compound & space group & theory & result \\
\hline
tetragonal CuAg$_{3}$I$_{4}$ & I$\bar{4}$2m & ML-r2SCAN+rVV10 shifted to the HSE06 gap & n (E ∥ c, λ = 589 nm) 2.33 \\
Au2Si3Se & I4/mmm & ML-r²SCAN & electronic density of states at the Fermi level N(E$_{F}$) 0.161 per eV per atom \\